Surrogate-model predictions

formula; method; remark; work of separation [J/m²]
Sn(101) [I4_1/amd]/IrSi(101) [Pnma] stack; ML-estimated r2SCAN+rVV10; -; 2.06
Zr9S2(001) [I4_1/amd]/GdSb(100) [Fm-3m] stack; ML-estimated r2SCAN+rVV10; -; 2.74
Cd(0001) coating on MoB(112); ML-estimated r2SCAN+rVV10; this method has passed no lab check, and failed one on pairs that react; 1.86
PdSi(111) [Pnma]/Y4C5(010) [Pbam] stack; ML-estimated r2SCAN+rVV10; -; 3.24
ZrW2(110) [Fd-3m]/Ge2ON2(110) [Cmc2_1] stack; ML-estimated r2SCAN+rVV10; this method failed a lab check: work of separation; 3.51
Ag(100) [Fm-3m]/PrH2(111) [Fm-3m] stack; ML-estimated r2SCAN+rVV10; -; 1.38
Zr3O(0001) [R-3c]/VIr3(111) [Pm-3m] stack; ML-estimated r2SCAN+rVV10; -; 5.43
PdAs2(111) [Pa-3]/InAs(111)A [F-43m] stack; ML-estimated r2SCAN+rVV10; this method failed a lab check: work of separation; 1.62
MgCN2(01-12) [R-3m]/BiNbO4(010) [Pnna] stack; ML-estimated r2SCAN+rVV10; -; 0.29
Ni2Ge(100) [Pnma]/WN(0001) [P-6m2] stack; ML-estimated r2SCAN+rVV10; -; 4.34
Hf5Ge3(10-10) [P6_3/mcm]/NiSi2(111) [Fm-3m] stack; ML-estimated r2SCAN+rVV10; -; 3.46
Nb4AlC3(0001) [P6_3/mmc]/CaMg2As2(0001) [P-3m1] stack; ML-estimated r2SCAN+rVV10; this method failed a lab check: work of separation; 1.82
Co(0001) [P6_3/mmc]/La2Hf2O7(110) [Fd-3m] stack; ML-estimated r2SCAN+rVV10; this method failed a lab check: work of separation; 0.83
I4/mmm TiAl3(001) on I-4 Cu2ZnSnS4(100); ML-estimated r2SCAN+rVV10; this method failed a lab check: work of separation; 2.26
ZrRh3(100) [Pm-3m]/ZrTe3(001) [P2_1/m] stack; ML-estimated r2SCAN+rVV10; -; 2.27
WSi2(001) [I4/mmm]/Ti2N(110) [P4_2/mnm] stack; ML-estimated r2SCAN+rVV10; -; 4.46